A fitted model's guesses for known or invented materials (not first-principles results)

[ML-r2SCAN] Hg2InSb5 (mercury indium antimonide) (space group Cm, #8): ωp = 2.79 eV
[ML-r2SCAN] Rb2Mg12Zn12Te13Ti13(1-10) surface (space group P1, #1): surface energy γ = 0.53 J/m^2
[ML-r2SCAN] intermetallic Sr2RhIrIn4 (space group Amm2, #38): ωp = 4.03 eV
[ML-r2SCAN+U, with HSE06's ε∞] Na2NiMn(PO4)2 (space group Pmc2_1, #26): static dielectric constant ε0 = 8.1
[ML-r2SCAN] CaPd4 (space group Imma), (211) surface: Ead of O using r²SCAN = 0.19 eV
[ML-r2SCANh] ScWN3 (scandium tungsten nitride) (space group C2, #5) (remark: without LO-TO splitting): highest Γ-point phonon frequency = 977 cm⁻¹
[ML-r2SCAN with hybrid band edges] Zr0.8Sm0.2O1.9/GaN (remark: a learned potential made the glass; this method failed a lab check; 4f levels left out): conduction band offset (Zr0.8Sm0.2O1.9 relative to GaN) = 1.37 eV
[ML-HSE06] CuBiTe2 (copper bismuth telluride) (space group I-42m, #121): electronic contribution to the dielectric constant = 17.2
[ML-r2SCAN+rVV10 with HSE06 band edges] ZrSiSe/1L BiOI (remark: this method failed a lab check): Schottky barrier to the conduction band = 0.11 eV
[ML-r2SCAN+rVV10] amorphous Zr0.42Ti0.21Hf0.21Si0.16O2 (remark: a learned potential made the glass): formation energy = -3.48 eV atom⁻¹
[ML-r2SCAN] Mn2TaN (manganese tantalum nitride) (space group Fm-3m, #225) (remark: without LO-TO splitting): highest Γ-point phonon frequency = 600 cm⁻¹
[ML-HSE06] Gd2MgO4 (gadolinium magnesium oxide) (space group C2/m, #12), (100) face, from the bulk band edges: valence band maximum below the vacuum level = 6.71 eV
[ML-r2SCAN+U] Sr2Mo3O8 (strontium molybdenum oxide) (space group P-1, #2): estimated energy gap = 1.54 eV
[ML-HSE06] Li16Cd8BaSn7Te32 (space group I-42m, #121): estimated energy gap = 1.54 eV
[ML-r2SCAN with HSE06 band edges] BaW2TeO9 (space group P2_1, #4), Ta incorporated on the W sublattice, in the growth that favours it most (remark: further charges may be stable): defect formation energy with EF halfway between the VBM and CBM = 0.52 eV
[ML-HSE06] Sr18PdTi6Ge2O36 (space group Fmmm, #69): estimated energy gap = 3.00 eV
[ML-r2SCAN+rVV10 with HSE06 band edges] Sb(0001)/cubic GeTe(100) Schottky contact (remark: this method failed a lab check): Schottky barrier to the conduction band = 0.26 eV
[ML-r2SCAN+rVV10] Ge4H6Te3 (space group P21/c): conduction-band effective mass = 0.52 m0
[ML-r2SCAN with hybrid band edges] Al0.6Pr0.4O1.5/GaN (remark: a learned potential made the glass; this method failed a lab check; 4f levels left out): conduction band offset (Al0.6Pr0.4O1.5 relative to GaN) = 2.07 eV
[ML-r2SCAN] Ni3PdPtCu3 (space group P4mm), neutral Pd vacancy, Pd-rich: formation energy = 1.41 eV
[ML-r2SCAN] amorphous Sn57Te30In13 oxide (remark: a learned potential made the glass): static relative permittivity = 15.5
[an ML model of a dielectric-dependent hybrid with spin–orbit coupling] β-(In0.125Ga0.875)2O3/β-Al0.75In0.5Ga0.75O3 interface, (010) orientation, at the in-plane lattice constant of β-AlGaO3 (remark: this method failed a lab check): conduction-band edge of β-Al0.75In0.5Ga0.75O3 above that of β-In0.25Ga1.75O3 = 0.16 eV
[ML-r2SCAN] interface between W3Ti and ZrO2, with 2 interfacial O atoms per nm² (remark: a learned potential made the glass): unrelaxed work of adhesion = 3.72 J/m^2
[ML-r2SCAN+rVV10 with HSE06 band edges] NbS2/1L MoSSe (S side down) (remark: this method failed a lab check): Schottky barrier to the conduction band = 1.55 eV
[ML-HSE06 with spin–orbit coupling] CdSTe (37.5% Te)/AlGaSb (43.75% Al) interface, (001) orientation, at the in-plane lattice constant of Zn0.125Cd0.875Se (remark: this method failed a lab check): conduction-band edge of Al0.4375Ga0.5625Sb above that of CdS0.625Te0.375 = 0.95 eV
[ML-r2SCAN] Zr2SiC(11-20) surface (space group P6_3/mmc, #194): work function φ = 2.96 eV
[ML-r2SCAN] InGe (indium germanide) (space group P-3m1, #164), (01-11) face: surface energy γ = 0.53 J/m^2
[ML-r2SCAN+U] cadmium metaniobate (space group C2/m, #12): estimated energy gap = 3.66 eV
[ML-HSE06] LiNaZn4Al2O8 (space group P21/c): estimated energy gap = 4.04 eV
[ML-r2SCAN+rVV10] KCdInSe3 (potassium cadmium indium selenide) (space group P4/m, #83) (remark: without LO-TO splitting): highest Γ-point phonon frequency = 239 cm⁻¹
[ML-r2SCAN] intermetallic Y2RhFe (space group P2_1/m, #11): formation energy from the elements = -0.37 eV atom⁻¹
[ML-HSE06 with spin–orbit coupling] Ge/Al0.8125Ga0.1875As0.8125P0.1875 interface, (001) orientation, at the in-plane lattice constant of GaAs (remark: this method failed a lab check): valence-band edge of Ge above that of Al0.8125Ga0.1875As0.8125P0.1875 = 1.18 eV